Estimates from a network trained on simulations for materials that may not exist (not simulated directly)

[ML-r2SCAN+U] Rb2MgTe2O6(0001) slab in R-3m, rhombohedral: E_surf = 0.22 J m-2